Task: estimate the ML-r2SCAN result for LiGa(SO3)2 (space group I-42d) (at 300 K).
Answer: frequency ω at which the normalized cumulative κL reaches 50% 49.9 cm-1